formula  symmetry  method  estimated band-gap energy [eV]
Cu₂CoO₅  C2/c  ML-r2SCAN  0.00
BaSc₄S₆  Cmcm  ML-r²SCAN+rVV10  0.00
Cu2SnTe3  Imm2  ML-r2SCAN  0.00
RbMg₄Zn₅Ag₂  P4₂/mmc  ML-rev-vdW-DF2  0.00